Estimated by a model fitted to DFT

surrogate r2SCAN+rVV10 run on Re(0001) (P6_3/mmc)/Si2CN4(100) (Aea2) junction (remark: this method failed a lab check: work of separation) finished: work of separation = 2.17 J/m²
surrogate r2SCAN+rVV10 run on Li(100) (Im-3m)/Ag(100) (Fm-3m) junction finished: work of separation = 1.79 J/m²